Approximate values from a learned model for possibly hypothetical materials (not calculations):

We ran ML-DFT-r2SCAN on intermetallic LaMg9Rh2 (P-1, triclinic) and found that its vt is 2.67 km s⁻¹.

We ran ML-DFT-r2SCAN on Y7Mn2Si7Pd6Pt2 (P4/mbm, tetragonal) and found that its root-mean-square Fermi velocity is 2.74 ×10⁵ m/s.

When intermetallic YSn7 (Fm-3m, cubic) is calculated with ML-DFT-r2SCAN, the Debye temperature (ΘD) is 161 K.

When intermetallic LaZn2Al3 (P6/mmm, hexagonal) is calculated with ML-DFT-r2SCAN, the total density of states (TDOS) at EF is 0.381 per eV per atom.

We ran ML-DD-r2SCANH with spin-orbit coupling on Ca3Hg2RuN2O11 (P-1, triclinic) and found that its DD-r2SCANH minimum direct gap minus fundamental gap is 0.059 eV.

When the calcium indium phosphide CaIn2P2 (R-3m, rhombohedral) is calculated with ML-r2SCAN+rVV10 and r2SCAN, the hole effective mass including the polaron correction is 0.195 mₑ.

We ran ML-r2SCAN+U shifted to the HSE06 gap on the silver lanthanum telluride AgLaTe2 (P2_1/c, monoclinic) and found that its birefringence at a wavelength of 589 nm is 0.30.

We ran ML-r2SCAN+rVV10 on Pm-3m CoGa(110) on P63/mmc Zr(0001) and found that its ΔΦ (CoGa relative to Zr) is 0.61 eV.